Output of a DFT surrogate for known or invented materials

## GaSiS [R-3m, No. 166], S-site F
ML-r²SCAN+rVV10 with HSE06 band edges results
remark: further charges may be stable
E(+/0) - E_VBM: 0.84 eV

## Ba3Ca4O7 [P-1], Fe on Ca's site
ML-DD-RSH-CAM results
remark: further charges may be stable
E(+/0) - E_VBM: 3.37 eV

## MgAg2Sn3Ge2S10 [I-42m, No. 121], Mg-site Au
ML-HSE results
remark: further charges may be stable
E(+/0) - E_VBM: 0.21 eV

## PdSiS3 [P63/mcm, No. 193], S-on-Si antisite
ML-DD-RSH-CAM results
remark: further charges may be stable
E(+/0) - E_VBM: 1.10 eV

## CoH3C20 [P-4m2], N on C's site
ML-r²SCAN with HSE06 band edges results
remark: further charges may be stable
E(+/0) - E_VBM: 1.49 eV

## HfIn2SbPSe9 [P21/c, No. 14], Se-on-In antisite
ML-r²SCAN with HSE06 band edges results
remark: further charges may be stable
E(+/0) - E_VBM: 0.58 eV

## HfO2 [Fm-3m, No. 225], O self-interstitial
ML-DD-RSH-CAM results
remark: further charges may be stable
E(+/0) - E_VBM: 1.36 eV

## BaLaAuSeS2 [Cmcm, No. 63], La-site Zr
ML-r²SCAN+rVV10 with HSE06 band edges results
remark: further charges may be stable
E(+/0) - E_VBM: 1.79 eV

## SrMgF4 [Cmc21, No. 36], F-site S
ML-r²SCAN with HSE06 band edges results
remark: further charges may be stable
E(+/0) - E_VBM: 3.60 eV

## NaBeB3O6 [C2221, No. 20], vacant O site
ML-HSE results
remark: further charges may be stable
E(+/0) - E_VBM: 3.13 eV

## Ca3WO6 [R-3], Sm on Ca's site
ML-HSE results
remark: further charges may be stable; 4f levels left out
E(+/0) - E_VBM: 3.93 eV

## HgZn2Se3 [Cc, No. 9], Zn-site Al
ML-DD-RSH-CAM results
remark: further charges may be stable
E(+/0) - E_VBM: 1.88 eV

## Ba2MgSi2O7 [C2/c, No. 15], O-site F
ML-r²SCAN with HSE06 band edges results
remark: further charges may be stable
E(+/0) - E_VBM: 5.10 eV

## Cu2ZnGeS4 [I-4], F on Zn's site
ML-r²SCAN with HSE06 band edges results
remark: further charges may be stable
E(+/0) - E_VBM: 0.24 eV

## Zn2V2O7 [C2/c, No. 15], O-site Se
ML-r²SCAN with HSE06 band edges results
remark: further charges may be stable
E(+/0) - E_VBM: 1.63 eV

## olivine-type Mg2SiSe4, Si-on-Mg antisite
ML-HSE results
remark: further charges may be stable
E(+/0) - E_VBM: 1.30 eV

## ZnSiP2 [I-42d, No. 122], Si-site As
ML-r²SCAN with HSE06 band edges results
remark: further charges may be stable
E(+/0) - E_VBM: 1.54 eV

## ZrF4 [P-3m1, No. 164], vacant F site
ML-DD-RSH-CAM results
remark: further charges may be stable
E(+/0) - E_VBM: 8.66 eV

## SrP4 [P41212, No. 92], P-site S
ML-HSE results
remark: further charges may be stable
E(+/0) - E_VBM: 1.19 eV

## CaZn2N2 [P-3m1, No. 164], vacant N site
ML-DD-RSH-CAM results
remark: further charges may be stable
E(+/0) - E_VBM: 2.20 eV

## ordered ZnTe0.5S0.5 [P-4m2, No. 115], S-site P
ML-DD-RSH-CAM results
remark: further charges may be stable
E(+/0) - E_VBM: 0.03 eV

## Ba4GdCr2PS12 [P-1, No. 2], Gd self-interstitial
ML-r²SCAN+rVV10 with HSE06 band edges results
remark: further charges may be stable
E(+/0) - E_VBM: 1.67 eV

## BaSiO3 [P-6c2, No. 188], vacant O site
ML-r²SCAN with HSE06 band edges results
remark: further charges may be stable
E(+/0) - E_VBM: 2.89 eV

## In3TlO6 [R-3, No. 148], O self-interstitial
ML-HSE results
remark: further charges may be stable
E(+/0) - E_VBM: 0.95 eV

## Sc2Ag2O2TeSe [P4mm, No. 99], vacant O site
ML-DD-RSH-CAM results
remark: further charges may be stable
E(+/0) - E_VBM: 1.01 eV

## CaH2P2O7 [C2/c, No. 15], Ca-site Ho
ML-r²SCAN with HSE06 band edges results
remark: further charges may be stable; 4f levels left out
E(+/0) - E_VBM: 6.12 eV

## GaN [F-43m, No. 216], N-site P
ML-r²SCAN with HSE06 band edges results
remark: further charges may be stable
E(+/0) - E_VBM: 0.52 eV

## BP [F-43m, No. 216], P-site S
ML-r²SCAN with HSE06 band edges results
remark: further charges may be stable
E(+/0) - E_VBM: 1.85 eV

## AlGa4Fe3B8O24 [I4/mmm], Ho on Ga's site
ML-HSE results
remark: further charges may be stable; 4f levels left out
E(+/0) - E_VBM: 0.46 eV

## Li8P2Te [I41md, No. 109], Li self-interstitial
ML-r²SCAN with HSE06 band edges results
remark: further charges may be stable
E(+/0) - E_VBM: 2.36 eV

## In2S3 [I41/amd, No. 141], S-site P
ML-HSE results
remark: further charges may be stable
E(+/0) - E_VBM: 0.50 eV

## BaYCuTe3 [Cmcm, No. 63], Ba-site La
ML-HSE results
remark: further charges may be stable
E(+/0) - E_VBM: 1.12 eV